# Machine-learning estimates for materials that may not exist (not simulated directly)

BaZrF6 [Cmme], Al on F's site by ML-HSE06 (remark: further charges may be stable) -> (+/0) level relative to the valence band maximum 6.61 eV
SrBr<sub>2</sub>O<sub>6</sub> [Pa-3, cubic] by ML-r2SCAN -> r2SCAN-calculated ε<sub>inf</sub> 2.86
TiAg<sub>2</sub>SrS<sub>4</sub> [Cm, monoclinic], temperature: 300 by ML-r2SCAN -> κ<sub>L</sub> (avg., isotopically pure, 300 K, r2SCAN-BTE) 0.48 W m⁻¹ K⁻¹
P42/mnm MgF2(100) on Fm-3m CsH(100), fit 4 by ML-r2SCAN+rVV10 with HSE06 band edges -> valence band offset ΔE<sub>v</sub> (positive if lower in CsH) -6.65 eV